Predictions of a model fitted to DFT for known or invented materials (not first-principles results)

ML-r2SCAN+rVV10 with HSE06 band edges run on CsCl-type HoHg(110)/pyrochlore Gd2Sn2O7(110) (remark: this method failed a lab check; 4f levels left out) finished: n-type Schottky barrier = 0.73 eV
ML-DFT (r2SCAN) run on V6CoFe17Ga8 (space group #107) finished: K_0 = 138 GPa
ML-r2SCAN, from the Fermi surface run on Li12Zn3Cu2Si6Ni (space group #107) finished: mean plasma frequency = 4.68 eV
ML-DFT (r2SCAN) run on (001)-oriented VMn4Al8 surface (space group #139) finished: work function Φ = 4.02 eV